Estimated by a model fitted to DFT

Task: estimate the estimated r2SCAN+rVV10 result for Fm-3m Yb(111) on R-3m RbLuO2(10-14) (remark: this method failed a lab check: work of separation).
Answer: work of separation W_sep 0.8 J/m2

Q: What does estimated r2SCAN+rVV10 give for IrO2(100) [P42/mnm] on top of ZrOS(110) [P213] (remark: this method failed a lab check: work of separation)?
A: The work of separation W_sep is 2 J/m2.

Task: estimate the estimated r2SCAN+rVV10 result for Co2AlSi2(11-20) [P-3m1] on top of Ir(111) [Fm-3m].
Answer: work of separation W_sep 4.6 J/m2

Task: estimate the estimated r2SCAN+rVV10 result for TiAl(101) on VSi2(0001) (C40 structure) (remark: this method has passed no lab check, and failed one on pairs that react).
Answer: work of separation W_sep 3.7 J/m2

Q: What does estimated r2SCAN+rVV10 give for AlInP2(112) [P-4m2] [zincblende (110)] on top of MgAs4(101) [P41212]?
A: The work of separation W_sep is 1 J/m2.

Q: What does estimated r2SCAN+rVV10 give for Pnma FeB(001) on Fd-3m LaRh2(110)?
A: The work of separation W_sep is 3.2 J/m2.

Q: What does estimated r2SCAN+rVV10 give for P4/mmm NbIr(101) on Cmcm CrB(010)?
A: The work of separation W_sep is 5.2 J/m2.

Q: What does estimated r2SCAN+rVV10 give for P6/mmm SrAg5(10-10) on Pm-3m HoTl(110)?
A: The work of separation W_sep is 1.8 J/m2.

Q: What does estimated r2SCAN+rVV10 give for BaTiO3(110) [P4mm] on top of SiO2(10-11) [P3221]?
A: The work of separation W_sep is 2.4 J/m2.

Task: estimate the estimated r2SCAN+rVV10 result for MgPd(100) [Pm-3m] on top of CuAl(001) [C2/m].
Answer: work of separation W_sep 3.3 J/m2

Q: What does estimated r2SCAN+rVV10 give for SrRuO3(100) [Pnma] on top of TiB2(0001) [P6/mmm]?
A: The work of separation W_sep is 4.2 J/m2.

Task: estimate the estimated r2SCAN+rVV10 result for PtGe2(101) [Pnnm] on top of WN(10-10) [P-6m2].
Answer: work of separation W_sep 1.4 J/m2